Estimated by a model fitted to DFT

ML-estimated HSE06 gives Re substituting for Zr directly beside substitutional Cl on the O site in baddeleyite (ZrO2) an association energy for Cl_O(-1) + Re_Zr(-2) → Cl_O–Re_Zr(-3) of 1.18 eV.

surrogate HSE06 predicts that a Ca_Mo substitution next to Fe on the Mo site in 2H-MoS2 (P63/mmc) has a binding energy for Ca_Mo(0) + Fe_Mo(0) → Ca_Mo–Fe_Mo(0) of 0.29 eV.

ML-estimated HSE06 gives Nb at a site normally held by Al paired with In on the Al sublattice at nearest-neighbour distance in wurtzite AlN (P63mc) a binding energy when E_F lies at mid-gap of 0.01 eV.

ML-predicted HSE06 gives the 1NN complex of the F-on-O substitution with the Se-on-O substitution in m-HfO2 an energy released by the reaction F_O(+1) + Se_O(+2) → F_O–Se_O(+3) of -0.13 eV.

ML-predicted HSE06 predicts that the first-neighbour pair formed by Cl at a site normally held by O and substitutional Be on the Al site in α-Al2O3 has a binding energy associated with Be_Al(-1) + Cl_O(+1) → Be_Al–Cl_O(0) of 1.54 eV.

ML-estimated HSE06 predicts that a nearest-neighbor pair of interstitial F and Se on the Ge site in diamond-cubic Ge has a binding energy (positive if they attract) (Fermi level at the conduction band's bottom) of 0.86 eV.

surrogate HSE06 predicts that the Cr interstitial in the first coordination shell of one Mg atom in place of a host Ge atom in quartz-type GeO2 has an association energy for Mg_Ge(-1) + Cr_i(+2) → Mg_Ge–Cr_i(+1) of 3.25 eV.

ML-HSE06 predicts that the nearest-neighbour pair of one Ta atom in place of a host Al atom and Zn occupying one La site in rhombohedral LaAlO3 (R-3c) has an energy released by the reaction Ta_Al(+1) + Zn_La(-1) → Ta_Al–Zn_La(0) of 0.64 eV.